ML estimates (not calculations)

formula & space group & method & bulk modulus [GPa] \\
\hline
Ca$_{2}$IrZn$_{6}$ & #164 & ML-r2SCAN meta-GGA & 73 \\